{"formula": "zirconium silicon sulfide–lead iodide monolayer interface", "xc": "ML-r²SCAN+rVV10", "energy per unit area to separate the interface into unrelaxed slabs [J m⁻²]": 0.23}
{"formula": "Nb2CS2–platinum diselenide monolayer interface", "xc": "ML-r²SCAN+rVV10", "energy per unit area to separate the interface into unrelaxed slabs [J m⁻²]": 0.31}
{"formula": "ruthenium(11-20)–tin disulfide monolayer interface", "xc": "ML-r²SCAN+rVV10", "energy per unit area to separate the interface into unrelaxed slabs [J m⁻²]": 7.41}
{"formula": "monolayer MoSi2N4 on TaC(100)", "xc": "ML-r²SCAN+rVV10", "energy per unit area to separate the interface into unrelaxed slabs [J m⁻²]": 0.48}
{"formula": "tantalum diselenide–bismuth selenide monolayer interface", "xc": "ML-r²SCAN+rVV10", "energy per unit area to separate the interface into unrelaxed slabs [J m⁻²]": 0.26}
{"formula": "vanadium ditelluride–α-In2Se3 monolayer (tetrahedral indium down) interface", "xc": "ML-r²SCAN+rVV10", "energy per unit area to separate the interface into unrelaxed slabs [J m⁻²]": 0.24}
{"formula": "Td-MoTe2–tungsten disulfide monolayer interface", "xc": "ML-r²SCAN+rVV10", "energy per unit area to separate the interface into unrelaxed slabs [J m⁻²]": 0.26}
{"formula": "HfSiS–platinum diselenide monolayer interface", "xc": "ML-r²SCAN+rVV10", "energy per unit area to separate the interface into unrelaxed slabs [J m⁻²]": 0.30}
{"formula": "zirconium carbide (100)–tungsten diselenide monolayer interface", "xc": "ML-r²SCAN+rVV10", "energy per unit area to separate the interface into unrelaxed slabs [J m⁻²]": 0.49}
{"formula": "niobium disulfide–tin monosulfide monolayer interface", "xc": "ML-r²SCAN+rVV10", "energy per unit area to separate the interface into unrelaxed slabs [J m⁻²]": 0.49}
{"formula": "1T-TaS2–tungsten diselenide monolayer interface", "xc": "ML-r²SCAN+rVV10", "energy per unit area to separate the interface into unrelaxed slabs [J m⁻²]": 0.33}
{"formula": "tungsten disilicide (110)–gallium telluride monolayer interface", "xc": "ML-r²SCAN+rVV10", "energy per unit area to separate the interface into unrelaxed slabs [J m⁻²]": 0.87}
{"formula": "monolayer PtS2 on NbC(100)", "xc": "ML-r²SCAN+rVV10", "energy per unit area to separate the interface into unrelaxed slabs [J m⁻²]": 1.12}
{"formula": "nickel disilicide (110)–gallium selenide monolayer interface", "xc": "ML-r²SCAN+rVV10", "energy per unit area to separate the interface into unrelaxed slabs [J m⁻²]": 0.33}
{"formula": "monolayer MoS2 on VS2", "xc": "ML-r²SCAN+rVV10", "energy per unit area to separate the interface into unrelaxed slabs [J m⁻²]": 0.33}
{"formula": "zirconium silicon telluride–gallium selenide monolayer interface", "xc": "ML-r²SCAN+rVV10", "energy per unit area to separate the interface into unrelaxed slabs [J m⁻²]": 0.25}